PdBa<sub>2</sub>S<sub>3</sub> in No. 63 was studied in ML-r2SCAN+rVV10, where its formation energy from the elements equals -1.71 eV per atom.
Ag<sub>4</sub>HfBa in No. 191 was studied in ML-r2SCAN, where its formation energy from the elements equals -0.09 eV per atom.
Within ML-r2SCAN, HfBaSe<sub>3</sub> in No. 167 is found to have a formation energy from the elements of -1.93 eV per atom.
Within ML-HSE06, PdSrNaSiO<sub>6</sub> in No. 216 is found to have a formation energy from the elements of -1.71 eV per atom.